LaSi3As5 in P1, I on As's site / ML-DFT-HSE06 (remark: further charges may be stable) / (+/0) CTL above the VBM: 0.73 eV
indium borate in R-3c, Cl substitutional on O (Cl_O) / ML-r2SCAN with HSE06 band edges (remark: further charges may be stable) / (+/0) CTL above the VBM: 4.51 eV